MgZnBeS3 (No. 160), (11-20) face / ML-r²SCAN+rVV10 / ionization potential: 6.41 eV
MgSnP14 (Pnma), (100) surface / ML-DFT (r2SCAN) / ionization potential: 5.42 eV
C16H12N8S2 (No. 2), (01-1) face / ML-r²SCAN+rVV10 / ionization potential: 5.56 eV
ordered Zn0.5Cd0.5MnO3 (No. 162), (0001) face / ML-r²SCAN+U / ionization potential: 6.16 eV
Cs2CrSeO7 (C2/c), (100) surface / ML-DFT (r2SCAN) / ionization potential: 6.11 eV
PdHfB2O6 (No. 122), (110) face / ML-r²SCAN+rVV10 / ionization potential: 6.57 eV
C10H23N2O2PS2 (No. 2), (011) face / ML-r²SCAN+rVV10 / ionization potential: 5.01 eV
Ag2CuCr2O8 (No. 2), (001) face / ML-r²SCAN+U+rVV10 / ionization potential: 6.92 eV
Ca2Cr(PO4)2·2H2O (P-1), (011) surface / ML-DFT (r2SCAN) / ionization potential: 3.43 eV
Sc2AlRhO6 (No. 11), (100) face / ML-DFT (r2SCAN) / ionization potential: 4.80 eV
CuFe2BSe4 (No. 121), (102) face / ML-r²SCAN+rVV10 / ionization potential: 5.25 eV
BiBO3 (No. 62), (101) face / ML-r²SCAN+rVV10 / ionization potential: 5.77 eV
Na4SiS4 (No. 114), (110) face / ML-DFT (r2SCAN) / ionization potential: 4.32 eV
Zn2GaTaN4 (No. 31), (010) face / ML-DFT (r2SCAN) / ionization potential: 5.77 eV
Ac2O3 (P-3m1), (10-12) surface / ML-DFT (r2SCAN) / ionization potential: 4.35 eV
Mg24AsN15 (No. 148), (40-41) face / ML-DFT (r2SCAN) / ionization potential: 3.50 eV
AlSbO4 (Cmmm), (021) surface / ML-DFT (PBEsol) / ionization potential: 7.69 eV
ordered Li3Se0.5S1.5 (No. 148), (21-31) face / ML-DFT (r2SCAN) / ionization potential: 4.61 eV
SmNbO4 (No. 33), (100) face / ML-DFT (r2SCAN) (remark: 4f levels left out) / ionization potential: 6.62 eV
Bi3O4I (No. 33), (201) face / ML-DFT (r2SCAN) / ionization potential: 5.67 eV
TaLaO4 (I41/amd), (101) surface / ML-DFT (r2SCAN) / ionization potential: 5.61 eV
Na3ScSi2O7 (No. 62), (100) face / ML-DFT (r2SCAN) / ionization potential: 5.32 eV
BaWO4 (No. 2), (110) face / ML-DFT (r2SCAN) / ionization potential: 6.37 eV
CaTaO2N (No. 26), (310) face / ML-DFT (r2SCAN) / ionization potential: 5.42 eV
MoSb2O6 (No. 12), (001) face / ML-r²SCAN+rVV10 / ionization potential: 6.64 eV
CsLaAl4CSSe5 (No. 8), (010) face / ML-r²SCAN+rVV10 / ionization potential: 5.47 eV
Li2NiGe2S4 (No. 7), (101) face / ML-r²SCAN+rVV10 / ionization potential: 4.93 eV
Ra3NiTa2O9 (P-3m1), (01-12) surface / ML-DFT (r2SCAN) / ionization potential: 5.16 eV
Nd8Cr7FeO24 (No. 2), (02-3) face / ML-r²SCAN+U (remark: 4f levels left out) / ionization potential: 4.97 eV
V2O5 (Fm-3m), (210) surface / ML-DFT (r2SCAN) / ionization potential: 8.34 eV
ordered Cs3.5K3.5O8 (No. 2), (001) face / ML-r²SCAN+U / ionization potential: 1.97 eV
TcP2O7 (No. 4), (10-1) face / ML-DFT (r2SCAN) / ionization potential: 7.43 eV